* Hf in Al at 500 K: ML-r²SCAN free energy change per solute atom on segregation from the bulk to grain boundaries -0.34 eV
* B6 O12 Sr2 Zn1 (P-1): ML-r²SCAN static ε_r 6.6
* Na4AlF7 (P-1): ML-r²SCAN electron band mass 0.59 m0
* Si2 V1 (Fm-3m), single V ↔ Si site swap, charge: 0: ML-r²SCAN formation energy of a close antisite pair 3.55 eV
* amorphous tin magnesium oxide (Mg/(Sn+Mg) = 0.09): ML-r2SCAN+rVV10 (remark: a learned potential made the glass) Young's modulus of elasticity 129 GPa
* a-AlSrGaOx (Al:Sr:Ga = 55:26:19): ML-HSE06 (remark: a learned potential made the glass) predicted bandgap energy with band tails included 4.79 eV
* Ti2CH2 (P-3m1): ML-r²SCAN B_0 190 GPa
* Al1 B3 Ba1 F2 O6 (P21/c): ML-r²SCAN electron band mass 0.57 m0
* Ge3 Nb4(11-22) surface (P-3m1): ML-r²SCAN workfunction 4.22 eV
* Al3 V1(21-30) surface (P63/mmc): ML-r²SCAN surface energy 1.66 J/m²
* Ac1 O7 Rb1 Ta2(103) surface (P4/mmm), from the bulk band edges: ML-HSE06 ionisation energy 7.03 eV
* Ca3Lu2Ge3O12 garnet: ML-r2SCAN, without spin-orbit coupling, over all directions electron band mass 0.42 m0
* Co(0001) on top of Sr-terminated SrHfO3(101): ML-r2SCAN+rVV10 with HSE06 band edges electron Schottky barrier 2.34 eV
* P4/nmm ZrSiSe(001) on Fd-3m C(100), fit 4: ML-r2SCAN+rVV10 with HSE06 band edges (remark: this method failed a lab check) electron Schottky barrier 3.87 eV
* Mg2Mn3ZnO9 (P-1): ML-r2SCAN+U formation energy from the elements -2.15 eV per atom
* Ir1 O6 Sc1 Te1(001) surface (P-4): ML-r2SCAN+U ionisation energy 5.40 eV